Surrogate-model predictions

Calculations on cubic LaMg2(100) on a cubic CoSi(100) substrate with ML-r2SCAN+rVV10 yield an ideal work of separation of 2.8 J m⁻². With ML-r2SCAN+rVV10, we obtain for hexagonal ZnO(10-10) on a tetragonal Na2HgO2(001) substrate an ideal work of separation of 0.8 J m⁻². Calculations on fcc Cu(110) on a trigonal Rb2PtC2(10-10) substrate with ML-r2SCAN+rVV10 (remark: this method failed a lab check: work of separation) yield an ideal work of separation of 0.5 J m⁻². Calculations on cubic PtAl(110) on a hexagonal MoC(10-10) substrate with ML-r2SCAN+rVV10 yield an ideal work of separation of 3.2 J m⁻². With ML-r2SCAN+rVV10, we obtain for P63/mmc Hf(10-11) on R-3c InBO3(10-14) (remark: this method failed a lab check: work of separation) an ideal work of separation of 3.2 J m⁻². Calculations on hexagonal LaZn5(11-21) on an orthorhombic Cu3Sn(001) substrate with ML-r2SCAN+rVV10 yield an ideal work of separation of 2 J m⁻². Calculations on cubic GaAs(110) on a rhombohedral MoS2(0001) substrate with ML-r2SCAN+rVV10 yield an ideal work of separation of 0.3 J m⁻². Calculations on hexagonal ZrNi3(10-10) on a cubic TbHg(110) substrate with ML-r2SCAN+rVV10 yield an ideal work of separation of 3.2 J m⁻². With ML-r2SCAN+rVV10, we obtain for Pnma CaH2(001) on Immm K2PtS2(011) an ideal work of separation of 0.9 J m⁻². Calculations on the KBr(110)–Ag(111) interface with ML-r2SCAN+rVV10 (remark: this method failed a lab check: a work of adhesion's change between two substrates) yield an ideal work of separation of 0.4 J m⁻². With ML-r2SCAN+rVV10, we obtain for rhombohedral TlBiS2(10-14) on a monoclinic Al2O3(100) substrate an ideal work of separation of 0.4 J m⁻². With ML-r2SCAN+rVV10, we obtain for monoclinic TaAs2(20-1) on a cubic Li2S(110) substrate (remark: this method failed a lab check: work of separation) an ideal work of separation of 0.6 J m⁻². With ML-r2SCAN+rVV10, we obtain for CsCl-type YbIn(110) on a tetragonal ZrH2(101) substrate an ideal work of separation of 1.8 J m⁻². Calculations on cubic SrZrO3(110) on a cubic KMgF3(110) substrate with ML-r2SCAN+rVV10 yield an ideal work of separation of 2.1 J m⁻². With ML-r2SCAN+rVV10, we obtain for Fm-3m TiN(100) on Pm-3m PrHg(100) an ideal work of separation of 1.7 J m⁻². Calculations on TaN(10-10) (P-6m2) on a L21 Co2FeAl(111) substrate with ML-r2SCAN+rVV10 yield an ideal work of separation of 2.7 J m⁻². With ML-r2SCAN+rVV10, we obtain for Fd-3m Ag2MoO4(110) on Pn-3m SiC2N4(110) an ideal work of separation of 0.9 J m⁻². Calculations on Cmcm ZrGe2(001) on Pmmn RuB2(100) with ML-r2SCAN+rVV10 yield an ideal work of separation of 2.6 J m⁻². With ML-r2SCAN+rVV10, we obtain for perovskite LaRhO3(100) on a cubic ScF3(110) substrate an ideal work of separation of 2.2 J m⁻². With ML-r2SCAN+rVV10, we obtain for I4/mmm CaO2(001) on P3121 Te(10-10) an ideal work of separation of 0.3 J m⁻². Calculations on C15 ScNi2(111) on a cubic GeTe(110) substrate with ML-r2SCAN+rVV10 (remark: this method failed a lab check: work of separation) yield an ideal work of separation of 2.5 J m⁻². With ML-r2SCAN+rVV10, we obtain for cubic LaCd(110) on a tetragonal CuGaS2(101) substrate (remark: this method failed a lab check: work of separation) an ideal work of separation of 1.8 J m⁻². Calculations on cubic FeSi(110) on a cubic GaP(110) substrate with ML-r2SCAN+rVV10 yield an ideal work of separation of 1.9 J m⁻². Calculations on orthorhombic NiGe(011) on an orthorhombic NbB(001) substrate with ML-r2SCAN+rVV10 yield an ideal work of separation of 3.3 J m⁻². With ML-r2SCAN+rVV10, we obtain for cubic SrPd2(111) on a rhombohedral PdCoO2(01-15) substrate an ideal work of separation of 2.2 J m⁻². Calculations on rhombohedral Sb2TeSe2(0001) on an orthorhombic Ba2ZnAs2(010) substrate with ML-r2SCAN+rVV10 yield an ideal work of separation of 0.5 J m⁻². Calculations on Fm-3m PaAs(100) on F-43m ZnTe(100) with ML-r2SCAN+rVV10 (remark: this method failed a lab check: work of separation) yield an ideal work of separation of 0.8 J m⁻². Calculations on tetragonal Mo2B(001) on a tetragonal PtS(101) substrate with ML-r2SCAN+rVV10 (remark: this method failed a lab check: work of separation) yield an ideal work of separation of 3.4 J m⁻². Calculations on tetragonal TaMoN(001) on a tetragonal Hf2Si(001) substrate with ML-r2SCAN+rVV10 yield an ideal work of separation of 2.9 J m⁻². With ML-r2SCAN+rVV10, we obtain for P4/mmm FePd(001) on Pm-3m Pd3Sn(111) an ideal work of separation of 3.4 J m⁻². Calculations on CsCl-type NdHg(111) on a hexagonal Pt2B(0001) substrate with ML-r2SCAN+rVV10 yield an ideal work of separation of 3.1 J m⁻². With ML-r2SCAN+rVV10, we obtain for β′-TaRu(110) on a rock-salt NdTe(100) substrate an ideal work of separation of 2.3 J m⁻².